Output of a DFT surrogate for known or invented materials (not calculations).

We ran ML-HSE06 on BiLa₃O₃ [#12] and found that its predicted band gap is 1.0 eV.

When LiNiInI6 [R3] is calculated with ML-HSE06, the predicted band gap is 2.5 eV.

We ran ML-HSE06 on ZnSrCa2S4 [Pm] and found that its predicted band gap is 3.2 eV.

We ran ML-HSE06 on HfHgO₃ [#14] and found that its predicted band gap is 3.3 eV.

When CaLaMgO₆Ta [#4] is calculated with ML-HSE06, the predicted band gap is 6.0 eV.

We ran ML-HSE06 on Bi₃O₈Ta [#7] and found that its predicted band gap is 2.4 eV.

We ran ML-HSE06 on Nb₂O₈RbTa [#7] and found that its predicted band gap is 4.3 eV.

When Cd₂HgO₄Zn [#156] is calculated with ML-HSE06, the predicted band gap is 0.7 eV.

When Co2In2Si3 [P4/nmm] is calculated with ML-HSE06, the predicted band gap is 0.0 eV.

When B₁₂FeI₁₂ [#2] is calculated with ML-HSE06, the predicted band gap is 2.4 eV.

When F₄Tl₂Zn [#139] is calculated with ML-HSE06, the predicted band gap is 4.6 eV.

When CaS₄Sr₂Y [#10] is calculated with ML-HSE06, the predicted band gap is 0.0 eV.

When CeCuIn [#194] is calculated with ML-HSE06, the predicted band gap is 0.0 eV.

We ran ML-HSE06 on Ca₃Cs₂O₁₆S₄ [#14] and found that its predicted band gap is 7.5 eV.

We ran ML-HSEsol on BiIn₁₅Se₃₂Te₈ [#115] and found that its predicted band gap is 1.2 eV.

When InS₃ScZn [#63] is calculated with ML-HSE06, the predicted band gap is 2.2 eV.

When Hf₇O₁₄Re₂S₇ [#12] is calculated with ML-HSE06, the predicted band gap is 1.5 eV.

When Cl₅NdRb₂ [#62] is calculated with ML-HSE06 (remark: 4f levels left out), the predicted band gap is 6.1 eV.

When Ag₆AsGe₆Sb₅Se₁₈ [#1] is calculated with ML-HSE06+D3, the predicted band gap is 1.2 eV.

When BaSb2I6Cl6 [P1] is calculated with ML-HSE06, the predicted band gap is 1.1 eV.

When CsFe₄Te₄ [#47] is calculated with ML-HSE06, the predicted band gap is 1.2 eV.

When GaIn3O6 [R3] is calculated with ML-HSE06, the predicted band gap is 3.0 eV.

We ran ML-HSE06 with spin-orbit coupling on YScTe2Pd2S2 [P-1] and found that its predicted band gap is 0.1 eV.

When B₅H₂K₃O₁₀ [#5] is calculated with ML-HSEsol, the predicted band gap is 6.6 eV.

We ran ML-HSE06 on HgTeTh₂ [#225] and found that its predicted band gap is 0.0 eV.

When Ag₆As₂Ho₂O₁₅Ru₂ [#33] is calculated with ML-HSE06 (remark: 4f levels left out), the predicted band gap is 1.8 eV.

When As₃LaLi₆ [#13] is calculated with ML-HSE06, the predicted band gap is 1.2 eV.

We ran ML-HSE06 on In₃SbTe₃ [#160] and found that its predicted band gap is 0.8 eV.

We ran ML-HSE06 on B₂Se₆Sr₃ [#15] and found that its predicted band gap is 2.8 eV.

When PdSe₃U [#62] is calculated with ML-HSE06, the predicted band gap is 0.6 eV.

We ran ML-HSE06 on AsBa₇Cl₃H₁₂O₄S [#2] and found that its predicted band gap is 3.5 eV.

When NbPt₂ScSn₂ [#31] is calculated with ML-HSE06, the predicted band gap is 1.0 eV.